{"formula": "interface of NaSbO3 with PbSnxTi1−xO3 (x = 0.5) (substrate: NdGaO3(001))", "xc": "an ML model of a dielectric-dependent hybrid + spin-orbit coupling", "remark": "this method failed a lab check", "valence band offset ΔE_v (positive if lower in the second layer) [eV]": -1.85}